Surrogate-model predictions for known or invented materials (not first-principles results)

Within ML-r2SCAN with HSE06 band edges, Mg_Cu in cubic Cu3 Sb4 Y3 in I-43d (at the defect's most favorable μ limit) (remark: further charges may be stable) is found to have an energy of defect formation with the Fermi level at the gap centre of 2.1 eV.
Within ML-HSE, the (101) surface of Sr3Fe2O6 in I4/mmm (from the bulk band edges) is found to have an ionization energy of 5.2 eV.